Machine-learning estimates, not calculations

Fd-3m Ti2C(110) on Pm-3m RuAl(110) by ML-r²SCAN+rVV10 -> work of separation per unit area 4.18 J m⁻²